The following values are all machine-learning estimates of the named functional's results, rather than calculations or measurements. Some random noise has been added.

We report the estimated r2SCAN work of separation (relaxed, with the impurity staying on whichever surface gives the lower energy) for the Pb(001)/B-ended NbB2(0001) (aluminium diboride structure) junction incorporating H at an areal density of 11.0 nm^-2 (remark: not checked against measurements) as 0.0 J/m2.
The estimated r2SCAN value of the interface segregation energy for the Cl interstitial sitting between the Pt2Si (ThH2 type) film and the SiGe(001) surface (remark: an idealized interface) is -2.72 eV.
The minimum segregation energy (interface minus semiconductor interior, at the most favourable site) obtained with estimated r2SCAN for a single C interstitial at the buried interface of Ca5Ge3-covered Si(110) (remark: an idealized interface) is about -1.9 eV.
Estimated r2SCAN predicts the interfacial segregation energy (energy at the preferred interface site, taking the semiconductor interior as zero) for an extra S atom between lattice sites at an interface site in the amorphous Zr0.9Al0.1O1.95/Si(001) stack (remark: an idealized interface; a learned potential made the glass) to be -2.52 eV.
The pair stabilization energy (energy saved by combining two neutral defects into a neutral complex) obtained with estimated HSE06 for the P-on-W substitution directly beside a single Ta adatom in monolayer WSe2 is 3.7 eV.
Method: estimated r2SCAN; property: relaxed work of separation (impurity left on the energetically preferred surface); structure: Mo(110) on TaN(001) (rock salt structure) with an amount of Cl equivalent to 3/4 ML between them (remark: not checked against measurements); value: 1.0 J/m2.
Note on a pair of adjacent defects in WS2 (P63/mmc) comprising Cl occupying one S site and the Co-on-W substitution: binding energy (energy released when two neutral defects form a neutral pair) with estimated HSE06 is 1.8 eV.
Within the estimated r2SCAN approximation, the segregation energy (negative when the best interface site is more stable than a site inside the semiconductor) for one W atom in an interstitial position at the interface of Cr (bcc) on Ge(111) (remark: an idealized interface) takes the value -3.30 eV.
Result for V(110) in contact with LaInO3(100) (orthorhombic perovskite structure) across an interface containing 7.4 atoms/nm² of H (remark: not checked against measurements), estimated r2SCAN level, work of separation (relaxed, with the impurity staying on whichever surface gives the lower energy): 2.26 J/m2.
Estimated r2SCAN+rVV10 relaxed adhesion energy (work per area to split the interface, minimized over which surface keeps the impurity) for the interface between In(101) and RuB2(210) (ruthenium diboride structure) containing an amount of C equivalent to 3/4 ML (remark: this method has passed no lab check, and failed one on pairs that react): 1.45 J/m2.
